At the ML-r²SCAN+rVV10 level, C2/m SrBi2O4(100) on I-42d AgInTe2(110) (remark: this method failed a lab check) shows an interfacial work of separation of 0.27 J/m².